ML estimates for real and hypothetical materials (not simulated directly)

1. amorphous Ga2O3–TeO2–ZrO2 (42.9 mol% Ga2O3, 34.3 mol% TeO2, 22.9 mol% ZrO2): ML-r2SCAN+rVV10 (remark: a learned potential made the glass) gravimetric density 5.22 g/cc
2. amorphous Sb41Se18S41 (at.%): ML-r2SCAN+rVV10 (remark: a learned potential made the glass) gravimetric density 4.47 g/cc